Properties predicted by machine learning for possibly hypothetical materials:

According to ML-rev-vdW-DF2, PdSi2Ba2 [R-3m] has an energy of formation of -0.6 eV/atom.